Estimates for ideal, clean interfaces

## CuAl2 (110)/SrAg5 (11-21) junction
ML-r2SCAN+rVV10 results
ideal work of separation: 1.91 J m-2

## Nb (110)/ScPt (111) junction
ML-r2SCAN+rVV10 results
ideal work of separation: 3.42 J m-2

## SrMg (100)/BaHCl (001) junction
ML-r2SCAN+rVV10 results
remark: this method failed a lab check: work of separation
ideal work of separation: 0.36 J m-2

## TiSe (10-10)/Li (110) junction
ML-r2SCAN+rVV10 results
ideal work of separation: 1.23 J m-2

## Ge2Sb2Te5 (0001)/SnO2 (101) junction
ML-r2SCAN+rVV10 results
ideal work of separation: 0.47 J m-2

## Ni3Sn4 (001)/ThNi2 (0001) junction
ML-r2SCAN+rVV10 results
ideal work of separation: 3.26 J m-2

## Au (100)/Ti4O5 (001) junction
ML-r2SCAN+rVV10 results
ideal work of separation: 2.09 J m-2

## TiSi2 (010) (Cmcm)/YCo5 (0001) junction
ML-r2SCAN+rVV10 results
ideal work of separation: 4.35 J m-2

## Ni3P (101)/Ni3B (001) junction
ML-r2SCAN+rVV10 results
ideal work of separation: 4.11 J m-2

## P63/mmc Hf2S(10-10) on Fm-3m Co(111)
ML-r2SCAN+rVV10 results
ideal work of separation: 2.92 J m-2

## Fm-3m Ir(111) on Pnma LaGaO3(110)
ML-r2SCAN+rVV10 results
remark: this method failed a lab check: work of separation
ideal work of separation: 1.49 J m-2

## Nb5Ge3 (110)/Mo3Ge (100) junction
ML-r2SCAN+rVV10 results
ideal work of separation: 4.58 J m-2